ML estimates for materials that may not exist (not simulated directly):

When Cs$_2$Gd$_4$Cu$_4$S$_9$ [C2/m] (calculated at 300 K) is calculated with ML-DFT-r2SCAN, the phonon thermal conductivity (κ$_{ph}$) is 1.2 W/mK.
When BaAs [P$\bar{6}$2m] (calculated at 300 K) is calculated with ML-r2SCAN+rVV10, the phonon thermal conductivity (κ$_{ph}$) is 2.3 W/mK.
We ran ML-DFT-r2SCAN on Ca$_2$ZrSnO$_6$ [R3] (calculated at 300 K) and found that its phonon thermal conductivity (κ$_{ph}$) is 8 W/mK.
When CuFe$_2$TlS$_4$ [I$\bar{4}$2m] (calculated at 300 K) is calculated with ML-DFT-r2SCAN, the phonon thermal conductivity (κ$_{ph}$) is 2.0 W/mK.
When germanium telluride [Pnma] (calculated at 300 K) is calculated with ML-r2SCAN+rVV10, the phonon thermal conductivity (κ$_{ph}$) is 3.3 W/mK.
When NiFe$_2$Cl$_6$ [P2$_1$/m] (calculated at 300 K) is calculated with ML-r2SCAN+U+rVV10, the phonon thermal conductivity (κ$_{ph}$) is 2.8 W/mK.
When BaSr$_5$Te$_6$ [C2/m] (calculated at 300 K) is calculated with ML-r2SCAN+rVV10, the phonon thermal conductivity (κ$_{ph}$) is 7 W/mK.
When Gd$_2$MoO$_5$ [C2/m] (calculated at 300 K) is calculated with ML-r2SCAN+U, the phonon thermal conductivity (κ$_{ph}$) is 6 W/mK.